Formula, Method, Remark, Valence-band edge of PbTiO3 above that of Ba0.5Pb0.5TiO3 [eV]
"PbTiO3/BaxPb1−xTiO3 (x = 0.5), coherently strained to (001)-oriented SrZr0.75Ti0.25O3", an ML model of a dielectric-dependent hybrid + SOC, this method failed a lab check, 0.30